Learned estimates of DFT results for known or invented materials (not first-principles results).

Calculations on amorphous Zn58Sn27P15 oxide with ML-r2SCAN+rVV10 (remark: a learned potential made the glass) yield an energy of formation from the elements of -1.8 eV atom⁻¹.

With ML-r2SCAN+rVV10, we obtain for amorphous Ge57Ta43 oxide (remark: a learned potential made the glass) an energy of formation from the elements of -2.3 eV atom⁻¹.